Estimated by a model fitted to DFT

Within ML-r2SCAN+rVV10, the hexagonal Zr₅Al₃C(101̄0)/tetragonal Sn(100) interface is found to have an ideal work of separation of 2.3 J/m^2.

the tetragonal W₂B(101)/t-HfO₂(001) interface was studied in ML-r2SCAN+rVV10 (remark: this method failed a lab check: work of separation), where its ideal work of separation equals 2.4 J/m^2.